Estimates for ideal, clean interfaces

ML-predicted r2SCAN+rVV10 run on fcc Pt(100) covered by tetragonal HfH₂(112) finished: work of separation = 4.37 J/m²
ML-predicted r2SCAN+rVV10 run on rhombohedral SrCN₂(01-12) covered by hexagonal YGa₂(10-11) (remark: this method failed a lab check: work of separation) finished: work of separation = 0.83 J/m²
ML-predicted r2SCAN+rVV10 run on hexagonal YCu₅(0001) covered by tetragonal V₈N(100) finished: work of separation = 3.82 J/m²
ML-predicted r2SCAN+rVV10 run on Pb(001) coating on W₂C(101) (remark: this method has passed no lab check, and failed one on pairs that react) finished: work of separation = 1.96 J/m²
ML-predicted r2SCAN+rVV10 run on cubic K₂Pt(110) covered by cubic CsH(100) finished: work of separation = 0.33 J/m²
ML-predicted r2SCAN+rVV10 run on Pm-3m LiTl(110) on P63/mmc InSe(0001) (remark: this method failed a lab check: work of separation) finished: work of separation = 0.47 J/m²
ML-predicted r2SCAN+rVV10 run on Rh(001) on TaN(11−20) (ε-TaN structure) (remark: this method has passed no lab check, and failed one on pairs that react) finished: work of separation = 3.13 J/m²
ML-predicted r2SCAN+rVV10 run on tetragonal InGaP₂(112) [zincblende (110)] covered by hexagonal Nb₂AlC(0001) (remark: this method failed a lab check: work of separation) finished: work of separation = 3.26 J/m²